Rough figures, taken from calculations and perturbed at random

AlN (P63mc), 0 state of Cr_int, wurtzite by approximate r2SCAN (remark: At the highest saddle the closed shell isn't the lowest electronic state; If the spin changes on the way, to 4 unpaired electrons, the barrier in r2SCAN could be as low as 1.31 eV; If the spin changes on the way, to 4 unpaired electrons, the barrier in HSE06 could be as low as 1.23 eV; If the spin changes on the way, to 2 unpaired electrons, the barrier in r2SCAN in the smaller cell could be as low as 1.58 eV) => migration barrier (within the (0 0 1) plane) 2.45 eV
HfO2 (Pca21), complex of Ta at a site normally held by Hf and a single Al atom replacing Hf at nearest-neighbour separation by approximate HSE06 (remark: some electrons of Al_Hf–Ta_Hf(-6) may be the host's own; Al_Hf–Ta_Hf(-6) may not be converged; some electrons of Al_Hf–Ta_Hf(-8) may be the host's own; Al_Hf–Ta_Hf(-8) may not be converged) => -6/-8 level, VBM-referenced 5.97 eV
wurtzite GaN (P63mc), substitutional O on the N site with Zn on the Ga sublattice as its nearest neighbour by approximate HSE06 => binding energy evaluated at the valence band's top 0.63 eV
alpha-Al2O3, nearest-neighbor pair of interstitial hydrogen and germanium substituting for aluminum by approximate HSE06 => 0/-1 level, VBM-referenced 5.57 eV
zinc-blende GaAs, Cu at a site normally held by Ga adjacent to the S-on-As substitution by approximate HSE06 => transition level above valence band (0/-1) -0.15 eV
monoclinic ZrO2, Ca_Zr-F_i complex by approximate HSE06 (remark: Ca_Zr–F_i(-1) can rearrange into a lower defect; the host may rearrange around Ca_Zr–F_i(-1); Ca_Zr–F_i can rearrange into a lower defect) => charge transition level (-1/-3) below the conduction band minimum 2.63 eV
4H-SiC, complex of one C atom in an interstitial position and Cl occupying one C site at nearest-neighbour separation by approximate HSE06 (remark: Cl_C–C_i(+1) has rearranged away from the named sites) => association energy for Cl_C(+1) + C_i(0) → Cl_C–C_i(+1) 4.45 eV
β-Ga2O3, +5 state of diffusing Sb interstitials by approximate HSE06 (remark: r2SCAN's barrier changed by +0.42 eV from the smaller supercell to the larger, so it may not be converged in the cell's size; In r2SCAN a form with the displaced host atom further from the guest, or the host further rearranged, lies up to 0.7 eV below the lowest compact form; The r2SCAN search in 90 sites also met a path whose top is at only about 1.3 eV) => migration energy (along [0 0 1]) 1.4 eV
silicon, In at a Si site next to Zn on the Si site by approximate HSE06 => location of ε(0/-1) above the valence band edge 0.24 eV
BN (F-43m), Si migration by the interstitial mechanism, zinc-blende, charge +2 by approximate HSE06 => energy barrier for diffusion (excluding formation) (in all three dimensions) 4.48 eV